Estimated by a model fitted to DFT

With ML-predicted r2SCAN+rVV10, we obtain for P-3m1 Co2AlSi2(0001) on C2/m Y2Si2O7(010) (remark: this method failed a lab check: work of separation) an interface separation energy of 0.88 J m⁻².
With ML-predicted r2SCAN+rVV10, we obtain for a film of hexagonal Co(10-10) on cubic LaCd(100) an interface separation energy of 3.65 J m⁻².
Calculations on a film of orthorhombic CaAg(010) on cubic TaN(100) with ML-predicted r2SCAN+rVV10 yield an interface separation energy of 1.24 J m⁻².
Calculations on a film of orthorhombic Co2Si(101) on hexagonal NdGa2(0001) with ML-predicted r2SCAN+rVV10 yield an interface separation energy of 3.67 J m⁻².
Calculations on a film of cubic FeNi3(110) on tetragonal Ni3P(110) with ML-predicted r2SCAN+rVV10 yield an interface separation energy of 3.47 J m⁻².
With ML-predicted r2SCAN+rVV10, we obtain for a film of orthorhombic CrB(010) on cubic InP(110) (remark: this method failed a lab check: work of separation) an interface separation energy of 2.85 J m⁻².
With ML-predicted r2SCAN+rVV10, we obtain for a film of cubic KF(100) on monoclinic ZrSe3(001) an interface separation energy of 0.23 J m⁻².
Calculations on a film of rhombohedral AlF3(0001) on rhombohedral RbLuSe2(10-14) with ML-predicted r2SCAN+rVV10 yield an interface separation energy of 0.49 J m⁻².
With ML-predicted r2SCAN+rVV10, we obtain for I4mm Pb2ZrTiO6(100) [perovskite (110)] on Fm-3m LiF(100) an interface separation energy of 0.5 J m⁻².
With ML-predicted r2SCAN+rVV10, we obtain for a film of cubic Li2Te(110) on monoclinic Lu2WO6(001) an interface separation energy of 0.82 J m⁻².
Calculations on a film of hexagonal Hf(10-10) on orthorhombic WP2(021) with ML-predicted r2SCAN+rVV10 yield an interface separation energy of 4.89 J m⁻².
With ML-predicted r2SCAN+rVV10, we obtain for Fd-3m YPt2(110) on Cmcm ZrGe2(010) an interface separation energy of 3.18 J m⁻².